Predictions of a model fitted to DFT (not simulated directly)

[ML-r2SCAN + spin-orbit coupling] Ba2InSbS5 (space group Cmc21): r2SCAN gap with the coupling = 1.50 eV
[ML-r2SCAN + spin-orbit coupling] C2H5O3Re (space group P21/c): r2SCAN gap with the coupling = 4.12 eV
[ML-r2SCAN + spin-orbit coupling] Sr3Eu2Mg5Te5O5 (space group P1): r2SCAN gap with the coupling = 0.47 eV
[ML-r2SCAN + spin-orbit coupling] SrGeOS (space group Pbcm): r2SCAN gap with the coupling = 2.73 eV